Approximate values: calculated results with some random noise added.

In the approximate r2SCAN description of the TiV–ZrO2 interface (remark: a learned potential made the glass), the unrelaxed work of adhesion is about 4.4 J/m2.
Q: What is the approximate r2SCAN+rVV10 work of separation (WoS) for the interface between Mg(0001) and NbC(001)? A: 1.21 J/m2.
Density functional theory with approximate r2SCAN puts the pair binding energy for Al_Y⁰ + V_O⁺¹ → (Al_Y-V_O)⁺¹ (positive if bound) for the Al_Y–V_O complex in C-type yttria at 0.52 eV.
With approximate PBE0, the double acceptor level (-1/-2) above Ev for the Ba_Hf–V_O complex in monoclinic hafnia is about 5.98 eV.
The ΔEc (In0.75Al0.25As0.125P0.875 relative to In0.4375Al0.5625As) obtained with approximate HSE06 + SOC for In0.4375Al0.5625As/In0.75Al0.25As0.125P0.875 on InP(110) is about 0.0 eV.
For tetragonal ZnIn2Se4(100) with a cubic TbHg(100) overlayer (remark: this method failed a lab check: a barrier's change between two metals on one substrate; 4f levels left out), approximate r2SCAN+rVV10 with HSE06 band edges gives the electron Schottky barrier as about 0.2 eV.
The predicted energy of the lowest-lying structure found with net charge 0 and pair distance 4.52 Å, referenced to the closest pair for the B_Si–Sb_Si complex in silicon, using approximate r2SCAN, is about 0.28 eV.
Our approximate HSE06 estimate of the metastable double donor level (+2/+1) above Ev for the P_Si–F_i complex in 4H-silicon carbide is 1.7 eV.
Method: approximate r2SCAN (VASP, relaxed); property: segregation energy relative to the bulk; structure: a-Ti0.33Si0.67/Si (contact sample 1, dopant: Se_Si, plane 2, site 2, NN: 4 Si); value: about -1.8 eV.
Method: approximate r2SCAN+rVV10 with HSE06 band edges; property: ΔEc (HfO2 relative to ZnO); structure: hexagonal ZnO(10-10) covered by HfO2(001) [Pbca]; value: 1.6 eV.
The approximate HSE06 + SOC value of the ΔEv (In0.0625Al0.9375P relative to In0.25Ga0.75P) for the InAlP (6.25% In)/InGaP (25% In) heterojunction, strained to In0.25Ga0.75P (001) is about -0.57 eV.
The pair binding energy for neutral pair from neutral constituents (positive if bound) obtained with approximate HSE06 for the V_Zn–H_i complex in monoclinic IGZO (P2/m, modeled as an ordered alloy) (remark: the host may rearrange around v_Zn(0)) is about 3.61 eV.
Evaluating the highest transition-state energy among solute hops for diffusion of the N_C-V_C complex in rock-salt titanium monocarbide with approximate r2SCAN gives about 3.9 eV.
In the approximate HSE06 + SOC description of a-Ti0.50Si0.50/Si (contact sample 11, dopant: As_Si, plane 4, site 2, NN: 4 Si), the segregation energy relative to the bulk is -0.46 eV.
